Values estimated by a neural network for possibly hypothetical materials (not simulated directly):

Ni2Si in contact with SiGe(001) was studied in ML-r2SCAN with HSE06 band edges (remark: this method failed a lab check), where its n-SBH equals 0.71 eV.

A S antisite on the Mg site in ordered Mg0.5Cd0.5S (#31) was studied in ML-r2SCAN+rVV10 with HSE06 band edges (remark: further charges may be stable), where its (+/0) donor level above the valence band equals 0.91 eV.

Within ML-r²SCAN, YbMnC2 (#38) is found to have a shear modulus of 83 GPa.

the Mn21NbNi27Pt2 (001) surface (#139) was studied in ML-r²SCAN, where its E_vac − E_F equals 4.46 eV.

Within ML-r²SCAN, Pt in Co at 600 K is found to have an intergranular segregation free energy of -0.31 eV.

The (011) surface of MgB2Te2S2 (Cccm) was studied in ML-RPBE, where its E_ads(O) from RPBE equals 0.41 eV.

Within ML-RPBE, the Th3As5S (120) surface (#59) is found to have a *OH adsorption energy ΔE from RPBE of -1.26 eV.

Within ML-r2SCAN+rVV10, a trigonal SrMg2N2(0001)/monoclinic ScNbO4(110) junction, fit 2 (remark: this method failed a lab check) is found to have a work of separation per unit area of 1.51 J/m2.

Within ML-r2SCAN+rVV10, a TaN(10-10) [P-6m2]/rhombohedral Pt2Te3(0001) junction (remark: this method failed a lab check) is found to have a work of separation per unit area of 0.48 J/m2.

Within ML-r²SCAN, Pd4Cr5 (I4/mmm) is found to have a heat of formation of -0.08 eV/atom.

Li-doped Au at 800 K was studied in ML-r²SCAN, where its intergranular segregation free energy equals -0.08 eV.

the SrPt2GaAl (100) surface (#119) was studied in ML-r²SCAN, where its specific surface energy equals 1.08 J/m2.

a-Al2O3 covered by Cu3Ga was studied in ML-r²SCAN (remark: a learned potential made the glass; this method failed a lab check), where its effective gate work function φ_m,eff equals 4.10 eV.

NaGe3SbTe5 (R3m) was studied in ML-r2SCAN+rVV10, where its estimated bandgap equals 0.82 eV.

The (10-14) surface of Cr3TaS8 (R-3m) was studied in ML-r2SCAN+rVV10, where its specific surface energy equals 0.49 J/m2.

Sr2SnC3 (C2/m) was studied in ML-HSE06, where its estimated bandgap equals 0.00 eV.

Within an ML model of the study of adsorption in HSE06+D4 (starting from r2SCAN's structures), the C4Fe2In5 (10-1) surface (#10) is found to have a hydrogen adsorption energy E_ads at the HSE06-D4 level of -0.16 eV.

Within ML-r2SCAN+rVV10, the (001) surface of HgSb2Se4 (Pnma) is found to have a specific surface energy of 0.26 J/m2.

Interstitial Se in Cu3PSe4 (I-42m) was studied in ML-r2SCAN+rVV10 with HSE06 band edges (remark: further charges may be stable), where its (+/0) donor level above the valence band equals 0.25 eV.

melt-quenched amorphous 37.9Al2O3·46.9SiO2·15.2TiO2 was studied in ML-r²SCAN (remark: a learned potential made the glass), where its estimated bandgap with tail states equals 3.14 eV.

Within ML-r²SCAN, ordered In2.5Ga0.5Sn (#55) is found to have a shear modulus of 5.6 GPa.

LiHf2Ti2AgN6 (#8) was studied in ML-r²SCAN, where its shear modulus equals 79 GPa.

CuCrF5 (#147) was studied in ML-r2SCAN+U (remark: without LO-TO splitting), where its highest phonon wavenumber at q = 0 (without LO–TO splitting) equals 603 1/cm.

Within ML-r2SCAN+rVV10, melt-quenched amorphous Si0.64P0.32Y0.04O0.897N0.828 (remark: a learned potential made the glass) is found to have a formation energy of -1.85 eV/atom.